{"compound": "Cs2Ca3Mg3W2Cl24", "space_group": "I41/a, no. 88", "method": "ML-r2SCAN+U+rVV10", "shear modulus [GPa]": 8.7}
{"compound": "Ti2VO6", "space_group": "P42/mnm", "method": "ML-r2SCAN+U", "shear modulus [GPa]": 119}
{"compound": "SrGaSbO5", "space_group": "C2/c, no. 15", "method": "ML-DFT-r2SCAN", "shear modulus [GPa]": 55}
{"compound": "Sn8In2Sb", "space_group": "C2/m, no. 12", "method": "ML-DFT-r2SCAN", "shear modulus [GPa]": 13.9}
{"compound": "Nb14AlVC8N8", "space_group": "Fm-3m, no. 225", "method": "ML-DFT-r2SCAN", "shear modulus [GPa]": 181}
{"compound": "Sm2SiO4Te", "space_group": "P21/c, no. 14", "method": "ML-r2SCAN+U", "shear modulus [GPa]": 49}
{"compound": "Pb5HfMn4O15", "space_group": "Cm, no. 8", "method": "ML-r2SCAN+U", "shear modulus [GPa]": 56}
{"compound": "Mo4TcSiB2", "space_group": "I4/mcm, no. 140", "method": "ML-DFT-r2SCAN", "shear modulus [GPa]": 139}